Estimates, from a fitted model

# ML-estimated atomic volume [Å³ per atom]; ML-estimated θ_D [K]; ML-estimated bulk modulus [GPa]; ML-estimated enthalpy of formation [eV per atom]; ML-estimated melting point T_m [K]
RbHf$_{2}$N$_{3}$: 15.4, 346, 129, -1.5, 2231
KNaCuS$_{4}$O$_{11}$: 14.1, 311, 25.8, -1.6, 681
Gd$_{0.528}$Sm$_{0.352}$Yb$_{0.1}$Er$_{0.02}$VO$_{4}$: 13.9, 393, 122, -3.1, 1938
KCu$_{5}$Se$_{3}$: 19.0, 205, 48.5, -0.41, 1125
Na$_{2}$MnSC$_{6}$N$_{6}$ (Fm$\bar{3}$m, no. 225): 17.1, 266, 25.8, -0.07, 635
K$_{3}$AgMo$_{3}$O$_{16}$: 16.4, 236, 26.2, -1.5, 709
Ga2NiMnO6: 9.7, 528, 199, -1.9, 1548
VSiB: 10.5, 835, 204, -0.57, 2062
Sm$_{6}$Mg$_{4}$NiGe$_{7}$: 22, 313, 74, -0.76, 1617
TaNCl2: 22, 182, 31.1, -1.3, 845
AgTa$_{0.52}$Nb$_{0.48}$O$_{3}$: 12.2, 363, 154, -2.2, 1621
TeAs$_{2}$H$_{16}$C$_{6}$Cl$_{2}$: 12.1, 222, 10.2, -0.09, 360
Te$_{0.94}$Mn$_{0.06}$O$_{2}$: 14.7, 252, 51, -1.2, 981
VRh2Si: 13.0, 405, 234, -0.64, 1864
YScSn$_{2}$O$_{7}$: 12.1, 560, 195, -2.9, 2105
RuP$_{4}$S$_{12}$: 25, 218, 13.6, -0.31, 694
CsSb$_{2}$Se$_{6}$: 32, 141, 16.8, -0.43, 770
KDy$_{2}$Br$_{7}$: 34, 133, 15.7, -2.1, 913
Cs$_{2}$F$_{10}$K$_{5}$Pr: 21, 243, 28.8, -3.3, 1067
Ca$_{6}$Cu$_{2}$In$_{7}$: 26, 253, 47.6, -0.45, 1004
Cu$_{0.6}$In$_{0.24}$Ge$_{0.0096}$Sn$_{0.1504}$: 16.0, 257, 93, -0.04, 869
Na$_{3}$NdP$_{2}$O$_{8}$ (P2$_{1}$/c, no. 14): 12.6, 459, 72, -2.9, 1413
Tb1.97Eu0.03CoTe2Se2O14: 13.9, 325, 63, -1.9, 1263
CsInBr$_{4}$: 39, 109, 9.9, -1.4, 682
V$_{2}$CuSe$_{2}$O$_{10}$: 12.6, 373, 51, -1.5, 906
Nd$_{2}$Ce$_{6}$W$_{2}$S$_{5}$O$_{19}$: 15.2, 347, 107, -3.0, 1777
CoTe$_{2}$Br: 25, 196, 36.4, -0.34, 894
Ag6BiHf6: 19.7, 210, 118, -0.22, 1553
Dy$_{2}$SiB$_{2}$O$_{8}$: 10.3, 593, 183, -3.4, 1822
Fm-3m LaGa2Rh: 19.9, 236, 90, -0.8, 1453
P-1 Rb2MnH4Se2O10: 13.6, 259, 27.1, -1.4, 735
Cs$_{0.2}$Rb$_{0.8}$CSN: 24, 152, 12.9, -0.47, 493